Surrogate-model predictions

hexagonal GaN, As_N-Nb_Ga pair by ML-estimated HSE06 -> binding energy when E_F lies at the valence band's top -0.15 eV
4H-SiC, nearest-neighbor pair of platinum in place of one silicon atom and magnesium on the silicon site by ML-HSE06 -> neutral-state association energy 0.81 eV
diamond cubic Si in Fd-3m, Co_i defect next to substitutional N on the Si site by ML-predicted HSE06 -> binding energy with the Fermi level at the valence band's top 0.18 eV
θ-Al2O3 in C2/m, S on O's site next to interstitial vanadium (V, which isn't a vacancy) by estimated HSE06 hybrid DFT -> pairing energy for neutral defects (isolated defects minus complex) 0.38 eV
tetragonal SrTiO3, B_Sr-S_O complex by surrogate HSE06 -> binding energy, neutral complex from neutral partners 0.82 eV
Ru in P63/mmc, Al hopping via vacancies, hcp, on Ru's site, paired with a vacancy of Ru by ML-predicted r2SCAN -> migration barrier 2.13 eV
bixbyite In2O3, O vacancy next to an extra, interstitial F atom by ML-estimated HSE06 -> binding energy (positive if they attract) (v_O(+2) + F_i(-1) → v_O–F_i(+1)) 1.51 eV
bulk 2H-MoS2, 1NN complex of W substituting for Mo with an interstitial N atom by ML-HSE06 -> association energy for W_Mo(0) + N_i(-1) → W_Mo–N_i(-1) 0.07 eV
2H-AlN, Mn_Al substitutional defect paired with substitutional Ga on the Al site at nearest-neighbour distance by ML-HSE06 -> complex binding energy for total charge 0 0.01 eV
beta-Ga2O3, 1NN complex of a single Ti atom replacing Ga with the Mn interstitial by ML-predicted HSE06 -> complex binding energy, Ti_Ga(+1) + Mn_i(+3) → Ti_Ga–Mn_i(+4) -1.09 eV
GaP in F-43m, Zr hopping via vacancies, zinc-blende, on Ga's site, paired with a vacancy of Ga, charge -2 by ML-predicted r2SCAN -> rate-limiting migration barrier 2.16 eV
germanium, As at a site normally held by Ge next to substitutional Cl on the Ge site by ML-estimated HSE06 (remark: shallow levels aren't counted) -> position of the +1/0 level above the VBM 0.46 eV
rhombohedral LaAlO3, single Mg atom replacing Al next to S substituting for O by ML-estimated HSE06 -> binding energy (positive if they attract) (Mg_Al(-1) + S_O(+6) → Mg_Al–S_O(+5)) 1.64 eV
SnO in P4/nmm, +4 state of W atom at an interstitial site, tetragonal by estimated r2SCAN -> migration barrier 1.31 eV
ZnO in P63mc, interstitial Pd atoms with charge +3, wurtzite by ML-estimated HSE06 -> migration enthalpy 1 eV
rock-salt MgO, Sc on the Mg sublattice in the first coordination shell of interstitial Fe by ML-HSE06 (remark: shallow levels aren't counted) -> E(+1/0) − E_VBM 6.02 eV